Estimates, from a fitted model

# ML-estimated elastic constant C12 [GPa]; ML-estimated Young's modulus [gigapascals]; ML-estimated volume per atom [Å³ per atom]
CsHoF4: 22.1 50.0 18.47
Ta3Ge: 133 221 17.09
Cd₃ZnLa₃: 36.0 52 28.0
Fe₂HoP₂C: 100 226 13.00
Nb0.6V0.4P: 128 295 14.88
VAg₂BMo₂O₁₁: 49.7 58 12.73
VTaMo: 175 185 15.86
tetragonal BiMnLaO (P4/nmm, No. 129): 39.5 74 22.4
CsRbCl2: 7.9 21.6 35.8
AlMnPd₂: 125 113 14.63
Te₀.₉₉W₀.₀₁O₂: 45.4 54 14.76
Re0.31W0.69: 237 402 15.37
SiP₀.₀₄C₀.₉₆: 118 411 10.57
Co0.3Ni0.7: 154 222 10.93
V₀.₈₈Mo₀.₁₂: 136 123 13.99
hexagonal SnMgBa (P-62m, No. 189): 12.9 52 32.6
Fe0.58Ni0.42: 125 153 11.70
Fe0.9Ni0.1 (Fm-3m): 131 181 11.93
ScBr₃ (scandium tribromide): 9.3 25.9 30.5
Sc₂MnO₄: 142 174 12.14
Ti₀.₄₂Mn₂.₃₈Ga: 61 181 13.69
Ge₉SbAs₁₃: 28.6 65 23.4
Ru₀.₁₂Pt₀.₈₈: 227 201 14.89
Li2In3: 29.1 46.1 20.9